Estimates, from a fitted model

MoTiV — ML-estimated C11: 281 gigapascals